Predictions of a model fitted to DFT for real and hypothetical materials (not first-principles results)

| Compound | Theory | Remark | Electron barrier [eV] |
|---|---|---|---|
| Ta5Sb4/GaN(000-1) | ML-r2SCAN with HSE06 band edges | this method failed a lab check | 0.86 |
| Pd2B on CdSe(0001) | ML-r2SCAN with HSE06 band edges | this method failed a lab check | 0.03 |
| LaS on N-terminated diamond(001) | ML-r2SCAN with HSE06 band edges | this method failed a lab check | 3.35 |
| ErAs/GaN(10-10) | ML-r2SCAN with HSE06 band edges | this method failed a lab check; 4f levels left out | 1.00 |
| Ni2Ga3/Ge(110) | ML-r2SCAN with HSE06 band edges | this method failed a lab check | 0.55 |
| NbAl3/ZnSe(110) | ML-r2SCAN with HSE06 band edges | this method failed a lab check | 0.60 |
| RhIn/Ga2AsSb(110) | ML-r2SCAN with HSE06 band edges | this method failed a lab check | 0.18 |
| ScSb/c-BN(001) | ML-r2SCAN with HSE06 band edges | this method failed a lab check | 3.39 |
| ErPt3/4H-SiC(000-1) | ML-r2SCAN with HSE06 band edges | this method failed a lab check; 4f levels left out | 1.17 |
| ScP/GaAs(001) | ML-r2SCAN with HSE06 band edges | this method failed a lab check | 0.67 |
| Nb3Rh/Si(110), with segregated Ir | ML-r2SCAN with HSE06 band edges | this method failed a lab check | 0.55 |
| GdB6/InAs(001) | ML-r2SCAN with HSE06 band edges | this method failed a lab check; 4f levels left out | -0.57 |